Surrogate-model predictions

At the ML-predicted HSE06 level, the Ca_Al-In_Al complex in alpha-Al2O3 (R-3c) (remark: shallow levels aren't counted) shows a +2/+1 level, VBM-referenced of 0.21 eV. At the ML-HSE06 level, the P_Si-V_Si complex in 4H-SiC (remark: shallow levels aren't counted) shows a -1/-2 level below the conduction band minimum of 0.82 eV. According to surrogate HSE06, Cu on Zr's site next to Ge on Zr's site in monoclinic ZrO2 has a binding energy (positive if they attract) (Cu_Zr(-2) + Ge_Zr(0) → Cu_Zr–Ge_Zr(-2)) of 0.52 eV. According to ML-HSE06, the 1NN complex of substitutional Be on the Ga site with the H_i defect in zinc-blende GaP has a binding energy of the pair in charge state -2 of -0.24 eV. According to ML-predicted HSE06, one Ga atom in place of a host Si atom immediately neighbouring one Sc atom in place of a host Si atom in low quartz (SiO2) has a binding energy evaluated at the conduction band's bottom of -1.21 eV. According to surrogate HSE06, a complex of Fe replacing a Zr atom and a Fe interstitial in HfZrO4 (Pc) (an ordered alloy) has a reaction energy gain for Fe_Zr(-1) + Fe_i(+2) → Fe_Zr–Fe_i(+1) of 0.99 eV. According to ML-estimated HSE06, one Li atom in place of a host Hf atom paired with Si on the Hf sublattice at nearest-neighbour distance in monoclinic HfO2 (P21/c) has a binding energy for all-neutral constituents of 1.25 eV. According to ML-predicted HSE06, Hf on the Ga sublattice paired with La substituting for Ga at nearest-neighbour distance in β-Ga2O3 (remark: shallow levels aren't counted) has a transition level for +2/+1 relative to the VBM of 0.32 eV. At the estimated HSE06 level, a nearest-neighbor pair of a zinc interstitial and lanthanum replacing a zinc atom in wurtzite ZnO shows a binding energy, neutral complex from neutral partners of -0.3 eV. At the ML-estimated HSE06 level, Te on the C site beside a Si_C substitution in diamond shows an energy gain upon Si_C(0) + Te_C(0) → Si_C–Te_C(0) of -0.88 eV. According to ML-predicted HSE06, Al on Ga's site next to Ti on Ga's site in wurtzite GaN has a stabilization energy of the pair in Al_Ga(0) + Ti_Ga(0) → Al_Ga–Ti_Ga(0) of 0.01 eV. At the estimated HSE06 level, the Li_Y-H_i pair in bixbyite Y2O3 (remark: shallow levels aren't counted) shows a ε(+2/+1) above the valence band maximum of 0.49 eV. At the estimated HSE06 level, a complex of aluminum substituting for gallium and scandium at a gallium site in crystalline InGaZnO4, with Ga and Zn ordered in rows shows a complex binding energy for total charge 0 of 0.04 eV. At the surrogate HSE06 level, the 1NN complex of Y at a site normally held by Ga with the As interstitial in zinc-blende GaAs (remark: shallow levels aren't counted) shows a 0/-1 charge-state transition energy above the VBM of 0.9 eV. According to ML-predicted HSE06, Cl on N's site next to interstitial H in bulk hexagonal BN has a complex binding energy, Cl_N(+2) + H_i(+1) → Cl_N–H_i(+3) of -1.49 eV. According to surrogate HSE06, the first-neighbour pair formed by the Mn_i defect and Bi on the Si sublattice in diamond cubic Si (Fd-3m) has a charge-conserving binding energy for Bi_Si(0) + Mn_i(0) → Bi_Si–Mn_i(0) of 0.44 eV.